Estimates, from a fitted model

For each compound: ML-estimated thermal conductivity [W/(m K)]; ML-estimated θ_D [K]; ML-estimated volume per atom [Å³ per atom]; ML-estimated Young's modulus [GPa]
Pb0.7Sr0.3Se (Fm-3m, cubic) is 0.95 190 29.3 65
BaTeSe is 1.08 176 35.2 42.0
BrCl3 (P-1, triclinic) is 1.08 140 28.8 11.6
CdGe is 20.8 204 21.7 55
GeRb2Te3 is 0.70 125 40.2 16.5
CuI2 is 1.48 134 32.1 22.9
BiCoS is 3.30 289 18.26 131
Dy2Ir2S7 is 4.51 299 18.51 133
AgAs2GaO8 is 3.59 306 14.13 60
Ag2Mg6O7 is 7.7 560 10.92 179
BiO8RbW2 (C2/c, monoclinic) is 1.44 273 14.37 90
Fe4O11P2 is 7.4 556 10.91 178
MnTi2Se0.75S5.25 is 1.82 315 19.19 67
BaPdSb (F-43m, cubic) is 13.6 194 29.4 61
Ba2CoS5Y is 0.95 263 24.6 70
BaP2Sn is 2.68 254 28.7 59
Yb0.9Ca0.1Mg2Sb2 is 2.32 242 28.2 68
MgH1.93F0.07 is 8.3 703 10.01 83
K25Sn3HgSb13 is 0.61 159 40.6 18.9
Bi3Er5O16Si2 is 1.46 355 13.32 147
KFe4Bi12 is 2.45 146 26.6 53
CsSe is 0.69 123 43.9 17.1
Ag8CdS5Se2Ti is 0.242 169 21.0 39.6
Bi5Ce3Nb is 2.80 158 28.8 72
MgGa2GeO6 is 6.2 570 10.71 202
ZrCl2.2Br0.9 is 2.94 170 28.1 25.6
Br3Rh is 1.96 164 25.5 35.1
CaSe3 is 1.30 228 25.0 49.9
Ge0.93Sn0.07 is 9.6 340 23.4 106
Ag3Se4V is 0.75 148 26.4 24.1
Zr3Sc3Bi2Ru is 4.51 231 22.2 111
VFeAs0.15Sb0.85 is 9.4 349 15.82 153